Rough figures, taken from calculations and perturbed at random

* silicon, N_Si-Zn_Si pair: approximate hybrid DFT (HSE06) pairing energy (> 0 is attractive) for p-type limit, E_F = E_v 1.67 eV
* monoclinic hafnia, N_O-Si_Hf pair: approximate hybrid DFT (HSE06) (remark: some electrons of N_O–Si_Hf(-3) may be the host's own; some electrons of Si_Hf(-2) may be the host's own) pairing energy (> 0 is attractive) for (N_O-Si_Hf)′′′ from N_O′ + Si_Hf′′ -0.88 eV
* gallium nitride, As_N-N_i pair: approximate hybrid DFT (HSE06) pairing energy (> 0 is attractive) for (As_N-N_i)^{×} from As_N^{×} + N_i^{×} 0.22 eV
* alpha-Al2O3 (R-3c), F on O's site next to interstitial O: approximate hybrid DFT (HSE06) (remark: F_O–O_i(-1) has rearranged away from the named sites) pairing energy (> 0 is attractive) for E_F = E_v + E_g/2 3.42 eV
* 4H-silicon carbide (P63mc, No. 186), F_C-P_C pair: approximate hybrid DFT (HSE06) pairing energy (> 0 is attractive) for (F_C-P_C)^{•} from F_C^{×} + P_C^{•} 1.02 eV